Output of a DFT surrogate for known or invented materials (not simulated directly).

Crystal  Symmetry  Functional  Unscreened plasma frequency [eV]
CaHfZr4Ga4  P63/mcm  ML-r2SCAN meta-GGA  2.3